Estimates, from a fitted model

Columns: ML-estimated a-axis lattice constant [ångströms]; ML-estimated ΔH_f [eV/atom]; ML-estimated volume per atom [Å^3]; ML-estimated Debye temperature [K]; ML-estimated thermal conductivity [W/(cm K)]
R-3 Ho6SO12 = 9.43, -3.53, 13.14, 410, 0.0273
Im-3m Al5Co3Cu2 = 4.872, -0.42, 12.48, 540, 0.302
As₄Na₆Pb₃Se₁₆ (#160) = 9.08, -0.54, 27.2, 160, 0.0054
GdNiB (#191) = 4.865, -0.46, 15.09, 330, 0.146
Mn₀.₉₄Ge₀.₇₇₉Mg₀.₀₄₁Bi₂.₀₂Sb₅ (#164) = 4.770, -0.08, 27.5, 170, 0.0280
V₀.₈₃W₀.₁₇N₀.₅₅ (#225) = 5.497, -0.87, 10.43, 560, 0.201
Ge₀.₂₃₆Sn₀.₅₀₆₈Si₀.₂₁₇₂Mn₀.₀₄Te (#225) = 7.89, -0.23, 29.6, 180, 0.0082
Cs₂SnBr₀.₈Cl₅.₂ (#225) = 10.60, -1.76, 31.5, 130, 0.0063
Fm-3m Sr2CePtO6 = 7.39, -2.68, 13.83, 350, 0.0290
Tm₂TcS₅ (#87) = 8.84, -1.67, 20.2, 290, 0.0233
FeV₂.₉Sn₀.₁ (#136) = 5.617, -0.15, 13.12, 490, 0.157
Ce₇Ni₅.₆Ge₂.₄In₆ (#175) = 9.03, -0.60, 21.9, 230, 0.0275
MoZn₂ (#194) = 4.697, -0.06, 14.47, 400, 0.154
KGe₂ (#194) = 4.840, -0.19, 26.9, 240, 0.079
SnRh₃C (#221) = 3.990, -0.25, 13.42, 320, 0.126
Be₀.₄Zn₀.₆ (#194) = 4.472, -0.06, 12.00, 490, 0.72
P-3m1 ZrV2H2O6 = 4.954, -2.47, 9.99, 510, 0.0373
P63/mcm Ti3.32Zr1.68Sn3 = 7.70, -0.59, 20.1, 320, 0.052
I4/mmm Sr3Ti1.25Zr0.75O7 = 3.977, -3.46, 13.58, 520, 0.0225
Zr₀.₄Nb₀.₆GaNi₂ (#225) = 6.278, -0.45, 13.66, 290, 0.082
In₄ICl₃O₄ (#129) = 4.277, -1.60, 20.9, 210, 0.0293
R-3m Li0.03Na0.97CeS2 = 4.536, -2.12, 24.7, 290, 0.0188
I4/mmm K2TeC2 = 5.801, -0.29, 26.7, 200, 0.0253
MgEu₂F₆ (#164) = 5.323, -4.05, 14.08, 350, 0.0280